Mg8CdRh2Se11S (P21/m), terbium atom occupying a cadmium lattice site | ML-r²SCAN with HSE06 band edges (remark: further charges may be stable; 4f levels left out) | transition level ε(+/0) measured down from the CBM 0.14 eV